## B$_3$Cd$_4$O$_{10}$Y (I2$_1$2$_1$2$_1$)
ML-DFT-r2SCAN results
K$_0$: 137 GPa

## calcium zirconate (Pm$\bar{3}$m)
ML-PBE0 results
electronic dielectric constant: 3.9

## MgV2ZnNi12 (P4/mmm)
ML-DFT-r2SCAN results
unscreened plasma frequency: 2.2 eV

## amorphous B22Ag9Se42Te27
ML-r2SCAN with HSE06's shift results
remark: a learned potential made the glass; this method failed a lab check
estimated Tauc optical gap: 1.0 eV

## O$_4$Zn$_2$Zr (R$\bar{3}$), (21$\bar{3}$1) facet, from the bulk band edges
ML-DFT-HSE06 results
E$_{vac}$ − E$_{VBM}$: 7.7 eV

## NiGa contact on 4H-SiC(000$\bar{1}$)
ML-r2SCAN with HSE06 band edges results
remark: this method failed a lab check
electron Schottky barrier: 1.6 eV

## K$_2$O$_3$ (R$\bar{3}$c)
ML-DFT-r2SCAN results
remark: without LO-TO splitting
highest optical phonon frequency at Γ: 864 cm-1

## Co$_3$Sb$_8$Th$_4$ (P$\bar{4}$m2)
ML-r2SCAN+rVV10 results
shear modulus G: 48 GPa